Interstitial Se (Se$_{i}$) in HgLi$_2$Se$_3$ in Cc, No. 9 was studied in ML-HSE06 (remark: further charges may be stable), where its trap level E$_t$ − E$_v$ (0/+) equals 0.55 eV. Within ML-r2SCAN+rVV10 with HSE06 band edges, the LaMg(100)/AlGaN$_2$(010) [wurtzite (10-10)] interface (remark: this method failed a lab check) is found to have an n-SBH of 1.87 eV. Within ML-r²SCAN, RbIn$_3$ in I$\bar{4}$m2, No. 119 is found to have an effective mass of electrons of 0.211 m₀. Within ML-HSE06 + SOC, the junction between Ga$_{0.8125}$In$_{0.1875}$Sb and Al$_{0.5625}$In$_{0.4375}$Sb on a (001) GaSb substrate (remark: this method failed a lab check) is found to have a ΔE$_c$ (second layer relative to the first layer) of 0.52 eV. a-S$_{78}$Te$_{13}$As$_9$ was studied in ML-r2SCAN+D3 (remark: a learned potential made the glass), where its estimated electronic gap not counting tail states equals 1.77 eV. Within ML-HSE06, Ac2ScAlO6 in C2/m is found to have an estimated band gap of 5.84 eV. AuSn$_4$(001)/Bi$_2$O$_2$Te(112) was studied in ML-r2SCAN+rVV10 (remark: this method failed a lab check), where its work of separation equals 0.73 J m-2. Within ML-r²SCAN, Lu$_3$ZrN$_4$ in C2/m, No. 12 is found to have a bulk resistivity at room temperature of 14.7 uOhm cm. Within ML-r²SCAN, Hf$_3$Mn$_3$Cr$_4$Ga$_4$Ge$_4$ in Imm2, No. 44 is found to have a plasma energy of 1.57 eV. Within ML-r2SCAN+rVV10, amorphous Sb11Ge7Se43Te39 (remark: a learned potential made the glass) is found to have an energy of formation of -0.02 eV per atom. HfPtSn in P-62m was studied in ML-r²SCAN, where its estimated band gap equals 0.00 eV. Within ML-r²SCAN, the (110) surface of Rb2NaSnOF5 in I4mm is found to have a specific surface energy of 0.40 J m-2. Rb$_2$Ag$_5$BiPdAu$_9$ in Pmma, No. 51 was studied in ML-r²SCAN, where its bulk modulus equals 65 GPa. the Ni(100)/RbSmO$_2$(0001) interface was studied in ML-r2SCAN+rVV10 with HSE06 band edges (remark: this method failed a lab check; 4f levels left out), where its n-SBH equals 4.14 eV. a-Si$_{0.53}$La$_{0.3}$Al$_{0.17}$O$_{0.74}$N$_{0.68}$ was studied in ML-r2SCAN+rVV10 (remark: a learned potential made the glass), where its Young's modulus equals 118 GPa. Ni alloyed with Ge (T = 750 K) was studied in ML-r²SCAN, where its ΔG$_{seg}$ (bulk → GB) equals -0.37 eV. Within ML-HSE06, H in an interstitial position (H$_{i}$) in Mg$_9$Al$_2$P$_8$ in Cc, No. 9 (remark: further charges may be stable) is found to have a trap level E$_t$ − E$_v$ (0/+) of 1.36 eV. Cu$_2$MgO$_4$ in P2/c, No. 13 was studied in ML-PBEsol+U, where its static relative permittivity equals 12.3. InGaO$_3$(10$\bar{1}$2) covered by ZnTe(100) was studied in ML-r2SCAN+rVV10 with HSE06 band edges, where its ΔE$_v$ (film relative to the substrate) equals 3.30 eV. Mo$_2$Zn(110) surface in I4/mmm, No. 139 was studied in ML-r2SCAN+rVV10, where its specific surface energy equals 2.75 J m-2. Within ML-r²SCAN, amorphous B70Fe30 (remark: a learned potential made the glass) is found to have a volumetric mass density of 5.89 g/cm^3. the junction between KNbO$_3$ and BiScO$_3$ on a (001) SrZrO$_3$ substrate was studied in an ML model of a dielectric-dependent hybrid + SOC (remark: this method failed a lab check), where its ΔE$_v$ (first layer relative to the second layer) equals -0.25 eV. Within ML-r²SCAN, AgTiSiO$_4$(012) surface in Pnma, No. 62 is found to have a specific surface energy of 0.90 J m-2. Within ML-HSE06, on the structure from r2SCAN+rVV10, Sn$_2$SeBr$_2$ in R$\bar{3}$m, No. 166 is found to have a high-frequency dielectric constant (HSE06) of 8.7. Sc$_5$Ru$_3$ in P6$_3$/mcm, No. 193 was studied in ML-r²SCAN, where its estimated band gap equals 0.00 eV. Within ML-r2SCAN+U, the (010) surface of LaSm3Fe4O12 in Pm is found to have a specific surface energy of 1.34 J m-2. Sm$_3$Ti$_3$O$_8$Se$_2$ in P2$_1$/m, No. 11 was studied in ML-r2SCAN+U, where its effective mass of electrons equals 2.49 m₀. C interstitial migration in CuC$_3$N$_7$H$_2$ in P2$_1$/c, No. 14 (ion charge: 2, path: the easiest) was studied in ML-HSE06 on a learned potential's paths, where its migration energy equals 0.77 eV. Within ML-r2SCAN+rVV10 with HSE06 band edges, Pm-3m Sr3SnO(100) on P21/c Mg3P2O8(011) (remark: this method failed a lab check) is found to have an n-SBH of 1.67 eV. The (11-1) surface of ScNbFeAl3 in Cm was studied in ML-r²SCAN, where its specific surface energy equals 1.80 J m-2. Within ML-r2SCAN with HSE06 band edges, Pt on Sm's site in BaSm2PtO5 in P4/mbm (in the growth that favours it most) (remark: further charges may be stable) is found to have an E$_{form}$ (E$_F$ at midgap) of 1.59 eV. Within ML-r²SCAN, CuLa$_6$N$_4$(114) surface in I4/mmm, No. 139 is found to have a work function Φ of 2.29 eV.